HgSb2 (Pna21) by ML-r2SCAN → vibrational zero-point energy 17.4 meV atom⁻¹
Y2CN (No. 166) by ML-r2SCAN → vibrational zero-point energy 53.3 meV atom⁻¹
HgP2 (No. 96) by ML-r2SCAN → vibrational zero-point energy 41.1 meV atom⁻¹
Sc3In2N (P4132) by ML-r2SCAN → vibrational zero-point energy 38.8 meV atom⁻¹
Ir5Ni7 (No. 107) by ML-r2SCAN → vibrational zero-point energy 32.4 meV atom⁻¹
Ga2Te3 (No. 169) by ML-r2SCAN → vibrational zero-point energy 23.0 meV atom⁻¹
Li3TiB6O12 (R-3c) by ML-r2SCAN → vibrational zero-point energy 113 meV atom⁻¹
ZnTbAgS3 (No. 12) by ML-r2SCAN+rVV10 → vibrational zero-point energy 31.6 meV atom⁻¹
MgGa2SiO6 (No. 1) by ML-r2SCAN → vibrational zero-point energy 82 meV atom⁻¹
Te4H6MgO6 (Cm) by ML-r2SCAN+rVV10 → vibrational zero-point energy 135 meV atom⁻¹
Ca2SeB2O7 (No. 2) by ML-r2SCAN → vibrational zero-point energy 91 meV atom⁻¹
BiAl(BO3)2 (No. 5) by ML-r2SCAN → vibrational zero-point energy 101 meV atom⁻¹